Estimated by a model fitted to DFT

Crystal & Space group & System & Method & Result \\
\hline
4H-CSi & - & arsenic–hydrogen defect pair (AsC–HC) & estimated HSE06 & E$_{b}$ for As$_{C}^{+}$ + H$_{C}^{+}$ ⇌ (As$_{C}$-H$_{C}$)$^{2+}$ (energy released on pairing) 0.45 eV \\
GaInO$_{4}$Zn & P2/m & bromine–hydrogen defect pair (Br$_{O}$–H$_{i}$), ordered alloy & surrogate HSE06 & E$_{b}$ for neutral defects (energy released on pairing) -0.21 eV \\
rutile O$_{2}$Sn & P4$_{2}$/mnm & chlorine–nitrogen defect pair (ClO–NO) & surrogate HSE06 & E$_{b}$ for neutral defects (energy released on pairing) 1.14 eV \\
wurtzite GaN & P6$_{3}$mc & silver–bromine defect pair (AgGa–BrN) & estimated HSE06 & E$_{b}$ for Fermi energy at the conduction band edge (energy released on pairing) 1.97 eV \\
theta-Al2O3 & C2/m & Re on Al's site next to Zr on Al's site & surrogate HSE06 & E$_{b}$ for Re$_{Al}^{+}$ + Zr$_{Al}^{+}$ ⇌ (Re$_{Al}$-Zr$_{Al}$)$^{2+}$ (energy released on pairing) -0.37 eV \\
wurtzite AlN & P6$_{3}$mc & tin–vacancy defect pair (SnAl–VN) & ML-HSE06 & E$_{b}$ for Sn$_{Al}^{-}$ + V$_{N}^{0}$ ⇌ (Sn$_{Al}$-V$_{N}$)$^{-}$ (energy released on pairing) 2.95 eV \\
baddeleyite-type HfO$_{2}$ & - & beryllium–carbon defect pair (BeHf–CO) & estimated HSE06 & E$_{b}$ for Be$_{Hf}^{2-}$ + C$_{O}^{2+}$ ⇌ (Be$_{Hf}$-C$_{O}$)$^{0}$ (energy released on pairing) 3.34 eV \\
bixbyite In2O3 & Ia-3 & Hf on In's site next to interstitial vanadium (V, which isn't a vacancy) & estimated HSE06 & E$_{b}$ for Fermi level at the host's own trapped hole's level (energy released on pairing) -1.07 eV \\